Estimates only: a machine-learned model predicted what each named method would give, and no value below is a calculation or measurement. Some random noise has been added.

Modelling a single C atom replacing Si at the SiGe(100) face beneath a layer of TiGe2 (remark: an idealized interface) with ML-predicted DFT (r2SCAN), one finds that the interface segregation energy is -0.8 eV.
With exchange and correlation described by ML-predicted DFT (r2SCAN), the interfacial segregation energy (energy at the preferred interface site, taking the semiconductor interior as zero) for substitutional C on the Si site at the buried interface of CuAl-covered Si(110) (remark: an idealized interface) is about -1.3 eV.
For reference, the ML-predicted DFT (r2SCAN) bulk-to-interface transfer energy (dopant energy at the best interface site minus that in the semiconductor) for one P atom in place of a host Si atom at the plane of contact between TiOs and Si(111) (remark: an idealized interface) is about -1.1 eV.
We report the ML-predicted DFT (r2SCAN) interfacial segregation energy (energy at the preferred interface site, taking the semiconductor interior as zero) for vanadium at an interstitial site at the interface that Si(100) forms with Lu0.8Ti0.2O1.6 (remark: an idealized interface; a learned potential made the glass) as about -1.4 eV.
With the ML-predicted DFT (r2SCAN) functional, the bulk-to-interface transfer energy (dopant energy at the best interface site minus that in the semiconductor) for a single Ag interstitial at the Si(110) face beneath a layer of HfRh3 (remark: an idealized interface) works out to -3.0 eV.
Result for Mg at a site normally held by Si at the SiGe(110) face beneath a layer of ScGa (relaxed from COD 2310243) (remark: an idealized interface), ML-predicted DFT (r2SCAN) level, dopant segregation energy (best interface site relative to the semiconductor interior, negative if the interface is preferred): -1.84 eV.
In this work, the segregation energy per atom (most stable interface position minus a position inside the semiconductor) for an extra S atom between lattice sites placed at the Hf3Si2-on-Si(111) interface (remark: an idealized interface) at the ML-predicted DFT (r2SCAN) level is about -2.2 eV.
The minimum segregation energy (interface minus semiconductor interior, at the most favourable site) obtained with ML-predicted DFT (r2SCAN) for one In atom in place of a host Si atom at an interface site in the VIr (relaxed from COD 2310206)/SiGe(100) stack (remark: an idealized interface) is about -0.3 eV.
Entry for interstitial W sitting between the Sc0.9Hf0.1O1.55 film and the Si(100) surface (remark: an idealized interface; a learned potential made the glass): ML-predicted DFT (r2SCAN) bulk-to-interface transfer energy (dopant energy at the best interface site minus that in the semiconductor) = 0.2 eV.
The ML-predicted DFT (r2SCAN) number for the interface segregation energy (lowest-energy interface site minus semiconductor bulk site) of interstitial Ru at the interface of Ge(110) with an overlayer of TaSi2 (remark: an idealized interface) is about -3.36 eV.
According to ML-predicted DFT (r2SCAN), the interface segregation energy for the La5Si3/SiGe(100) heterointerface hosting C on the Si sublattice (remark: an idealized interface) equals about -1.16 eV.
Our ML-predicted DFT (r2SCAN) estimate of the segregation energy (minimum dopant energy over interface sites minus its energy within the semiconductor) for Co at an interstitial site at the PdGe/Si(111) interface (remark: an idealized interface) is -1.9 eV.
Entry for Zn substituting for Si at the junction of Cr and Si(111) (remark: an idealized interface): ML-predicted DFT (r2SCAN) energy of segregation (dopant at the optimal interface site minus dopant in the semiconductor) = about -1.5 eV.
If ML-predicted DFT (r2SCAN) is used for S substituting for Si at the Si(110) face beneath a layer of PdGa5 (remark: an idealized interface), the resulting segregation energy (minimum dopant energy over interface sites minus its energy within the semiconductor) is -2.3 eV.
The value we adopt for the ML-predicted DFT (r2SCAN) energy of segregation (dopant at the optimal interface site minus dopant in the semiconductor) of an interface between Mo3Ge and Ge(100) containing a single As atom replacing Ge (remark: an idealized interface) is -1.5 eV.
If you need the segregation energy (best interface site versus semiconductor bulk, negative values favour pile-up) for a substitutional B atom where Sc meets Ge(111) (remark: an idealized interface), ML-predicted DFT (r2SCAN) gives about -0.2 eV.
System: an interstitial Pt atom located at the Si(111)/Pt2Si boundary (remark: an idealized interface); functional: ML-predicted DFT (r2SCAN); interfacial segregation energy: -1.1 eV.
